Crystal  Space group  Case  Functional  Remark  Result
CoPSr  P4/nmm, #129  -  ML-r2SCAN+rVV10  -  K0 42.8 GPa
Bi (01-12)–BiOBr monolayer interface  -  -  ML-r2SCAN+rVV10 with HSE06 band edges  this method failed a lab check  Ec − EF at the interface -0.34 eV
LaNbO6Sr2  C2/m, #12  strontium–lanthanum anti-site defect pair, charge: 0  ML-r2SCAN  -  antisite pair formation energy (nearby sites) 0.79 eV
Cu2GeS3 (010) grown on AlInP2 (112) [zincblende (110)]  -  -  ML-r2SCAN+rVV10  this method failed a lab check  W_sep 1.57 J/m²
AlF3 (10-14) grown on AgCl (100)  -  -  ML-r2SCAN+rVV10  this method failed a lab check  W_sep 0.52 J/m²
(0001)-oriented NaS2V surface  R-3m, #166  -  ML-r2SCAN+D4  -  work function 1.82 eV
amorphous La11Ge7As24Se58  -  -  an ML model of a learned potential  -  density (d) 4.59 g cm⁻³
MgO11SnTe2Ti2  P21, #4  -  ML-r2SCAN and r2SCAN+rVV10  -  ε(0) 24.0
Y5Sn3 on 4H-SiC(0001)  -  -  ML-r2SCAN with HSE06 band edges  this method failed a lab check  Ec − EF at the interface 1.10 eV
TiZnBRhO6  R-3  (0001) surface  ML-r2SCAN  -  specific surface energy 0.91 J/m²
amorphous Ge43Te31Se26  -  -  ML-r2SCAN+rVV10  a learned potential made the glass  formation energy -0.03 eV/atom
Br3NY2  C2/m, #12  -  ML-r2SCAN  without LO-TO splitting  highest-frequency Γ mode without LO–TO splitting 554 cm-1
Hf2NSi  P63/mmc, #194  -  ML-r2SCAN+U  without LO-TO splitting  highest-frequency Γ mode without LO–TO splitting 544 cm-1
Be3F24FeK6Sb2  P-1, #2  -  ML-r2SCAN+rVV10  without LO-TO splitting  highest-frequency Γ mode without LO–TO splitting 859 cm-1
BrClH10Na15O2S  P-1, #2  -  ML-HSE06  -  estimated electronic band gap 3.03 eV
junction between Ga0.375In0.625As and Hg0.6875Zn0.3125S0.875Te0.125 (substrate: GaSb(001))  -  -  ML-HSE06+SOC  this method failed a lab check  barrier height for electrons going from In0.625Ga0.375As to Hg0.6875Zn0.3125S0.875Te0.125 -0.14 eV
(11-20)-oriented CsF4H3 surface  R-3c, #167  from the bulk band edges  ML-HSE06  -  VBM depth below vacuum 9.97 eV
ZnFeInO4  P21/m  (21-3) surface  ML-r2SCAN  -  VBM depth below vacuum 5.63 eV
K4Pu2VCl4F10  P-1  -  ML-HSE06  -  high-frequency dielectric constant 2.50
amorphous Ni65Co35  -  -  ML-r2SCAN  a learned potential made the glass  formation energy 0.08 eV/atom
junction between Hg0.125Cd0.875S0.875Se0.125 and Al0.5625Ga0.4375As0.25Sb0.75 (substrate: InP(001))  -  -  ML-HSE06+SOC  this method failed a lab check  barrier height for electrons going from Hg0.125Cd0.875S0.875Se0.125 to Al0.5625Ga0.4375As0.25Sb0.75 1.14 eV
O2Rb3Tl  Pmmn, #59  -  ML-r2SCAN+rVV10  -  electron band mass 0.92 m₀
La4SnSbSe2  P2/m  -  ML-r2SCAN+rVV10  -  rigidity modulus 34.6 GPa
(10-11)-oriented Ir17Zr2 surface  R-3m, #166  -  ML-r2SCAN  -  work function 4.95 eV